Every entry in this file is a machine-learned estimate of what the listed functional would return, not a calculated or measured result. Some random noise has been added.

For the complex formed when B at an interstitial site joins the vacancy-centred Zn2V cluster in Si, the interstitial binding energy (relative to the existing neutral cluster and a distant neutral interstitial, positive if bound) at the ML-predicted HSE06 level of theory is about 4.4 eV.
If you need the film-substrate work of separation (including relaxation, with the impurity remaining on the surface where it is more stable) for the Bi(0001)-on-MgB-terminated aluminium diboride-structured MgB2(10-14) interface carrying C impurities at 1.2e15 cm⁻² (remark: not checked against measurements), ML-predicted r²SCAN gives about 0.3 J/m².
Within the ML-predicted HSE06 approximation, the Eb (positive = bound) for neutral pair from neutral constituents for a nearest-neighbor Cd_Zr–La_Zr pair in HZO (Pc, ordered alloy phase) takes the value about 0.2 eV.
Next is a single Ga4V defect in diamond-cubic germanium with S at an interstitial site attached, where ML-predicted HSE06 puts the incremental binding energy (separate cluster and interstitial minus the combined complex, all neutral) at 5.87 eV.
For a complex of one vacancy and three As and one N on adjoining lattice sites in germanium, the ML-predicted HSE06 total binding energy (fully separated minus clustered, neutral charge states throughout) is 6.47 eV.
What does ML-predicted r²SCAN give for the film-substrate work of separation (including relaxation, with the impurity remaining on the surface where it is more stable) of Bi(0001) on calcium hexaboride-structured LaB6(111) with O impurities at 6.7e14 cm⁻² trapped beneath the film (remark: not checked against measurements)? about 0.20 J/m².
With exchange and correlation described by ML-predicted HSE06, the pairing energy for neutral defects (energy cost of separating the pair) for Ba on Si's site next to Co on Ge's site in zinc-blende SiGe (F-43m, an ordered alloy) is 1.8 eV.
For the bulk-to-interface transfer energy (dopant energy at the best interface site minus that in the semiconductor) of Zn on a host lattice site at the interface that Si(110) forms with Sr (remark: an idealized interface), ML-predicted r²SCAN yields -1.52 eV.
The ML-predicted HSE06 data give the pair binding energy (neutral pair from neutral constituents, isolated defects minus complex) for palladium replacing germanium adjacent to vanadium replacing germanium in zinc-blende SiGe (F-43m, ordered alloy) as about 1.42 eV.
ML-predicted r²SCAN | Mg (hcp) on Si(111) with interstitial Hf at the interface (remark: an idealized interface) | best-site segregation energy (interface minus semiconductor interior) | about -1.39 eV
For the complex formed by an O interstitial defect and W-site Mo in tungstenite (WS<sub>2</sub>) (P6<sub>3</sub>/mmc, #194), the ML-predicted HSE06 E<sub>b</sub> (positive means attraction) for neutral defects is 0.63 eV.
Our ML-predicted HSE06 estimate of the binding energy E_b (neutral defects, > 0 is attractive) for a complex of an interstitial vanadium atom and a substitutional As impurity in Ge is about 0.61 eV.
With ML-predicted r²SCAN, the work of separation for the Ag(001)-on-SiO2(0001) (quartz type) interface carrying Cl at a coverage of 0.83 ML (remark: not checked against measurements) is about 0.2 J/m².
Question: For the interface between Co(0001) and ZrO2(101) (tetragonal zirconia type) containing an amount of O equivalent to 1/4 ML (remark: this method failed a lab check: a work of adhesion's change between two substrates), what is the film-substrate work of separation (including relaxation, with the impurity remaining on the surface where it is more stable) in ML-predicted r2SCAN+rVV10? Answer: 0.8 J/m².
